ML estimates for known or invented materials (not calculations)

Within ML-r2SCAN meta-GGA, CaSnGeO5 (space group P-1) (temperature: 300) is found to have a directionally averaged lattice thermal conductivity κl at room temperature for a monoisotopic composition (Peierls–Boltzmann equation, r2SCAN) of 2.99 W/m-K.
Within an ML model of a dielectric-dependent hybrid + spin-orbit coupling, La0.5Y0.5Ga0.25Sc0.75O3/NaTaO3 on SrTiO3(001) (remark: this method failed a lab check) is found to have a valence band offset of the first layer with respect to the second layer of 0.27 eV.
Within ML-RPBE, the (11-20) surface of HgPtTh (space group P-6m2) is found to have an energy of hydrogen adsorption with the revised Perdew–Burke–Ernzerhof (RPBE) functional of -0.26 eV.
The (10-12) surface of TiTa2N (space group P6_3/mmc) was studied in ML-r2SCAN meta-GGA, where its E_vac − EF equals 3.92 eV.
a NaTaO3/SrZrxHf1−xO3 (x = 0.5) heterostructure, coherently strained to (001)-oriented LaInO3 was studied in an ML model of a dielectric-dependent hybrid + spin-orbit coupling (remark: this method failed a lab check), where its conduction band offset of the second layer with respect to the first layer equals 1.83 eV.
The (210) surface of Bi5SiTe5 (space group Pbcm) was studied in ML-r2SCAN meta-GGA, where its surface energy γ equals 0.16 J/m².
Within ML-r2SCAN+rVV10, amorphous Si32Ta29Al23La16 oxide (remark: a learned potential made the glass) is found to have an E of 81 GPa.
The (102) surface of Ba3Sr4Mg (space group P4/mmm) was studied in ML-r2SCAN meta-GGA, where its E_vac − EF equals 2.51 eV.
Sc2GeO5 (space group Amm2) was studied in ML-r2SCAN meta-GGA, where its static relative permittivity equals 12.3.
Lu3Fe6AlIn2O12 (space group C2/m) was studied in ML-r2SCAN+U, where its formation energy equals -2.23 eV/atom.
Within ML-r2SCAN meta-GGA, Cd on a CdS(0001) substrate is found to have an interfacial energy of 0.27 J/m².
Within ML-r2SCAN+rVV10, the (001) surface of IrScBiO6 (space group P2_12_12) is found to have a surface energy γ of 0.97 J/m².
N_O in post-aragonite barium carbonate was studied in ML-HSE06 hybrid DFT (remark: further charges may be stable), where its (+/0) donor level above the valence band equals 0.57 eV.
Within ML-r2SCAN meta-GGA, Ba20Ca3YMg16 (space group C2/m) is found to have a formation energy of -0.01 eV/atom.
Within ML-BEEF-vdW, on RPBE's structures, the (301) surface of CrZrP (space group I4/mmm) is found to have an OH adsorption energy (BEEF-vdW) of -1.96 eV.
Within ML-r2SCAN on a learned potential's paths, migration of the O vacancy in SnHf7O16 (space group I-4m2) (ion charge: -2, path: the easiest) is found to have an activation barrier for hopping of 0.32 eV.
the interface between NiRe and SiO2 was studied in ML-r2SCAN meta-GGA (remark: a learned potential made the glass), where its work per unit area to separate the interface without relaxation equals 0.80 J/m².
Within ML-r2SCAN meta-GGA, the (001) surface of Mg14SiHg21As2Se39 (space group P212121) is found to have a surface energy γ of 0.25 J/m².
Within ML-r2SCAN+rVV10, the (10-12) surface of ScCo2 (space group P63/mmc) is found to have an E_vac − EF of 3.56 eV.
ZrTe2O6 (space group P2_1/c) was studied in ML-r2SCAN meta-GGA, where its predicted bandgap energy equals 4.05 eV.
Within ML-r2SCAN meta-GGA, the (110) surface of Zn4Cr4Mo (space group I4/m) is found to have a r2SCAN-calculated adsorption energy E_ads for H2O of -0.55 eV.
The (121) surface of Hf3BN5 (space group I-4) was studied in ML-r2SCAN meta-GGA, where its surface energy γ equals 1.38 J/m².
Within ML-r2SCAN meta-GGA, Nb2LaRb3O8 (space group P-3m1) is found to have an effective mass of electrons of 0.80 m₀.
The (110) surface of Cd4OS3 (space group Pmn2_1) (from the bulk band edges) was studied in ML-HSE06 hybrid DFT, where its IP equals 6.72 eV.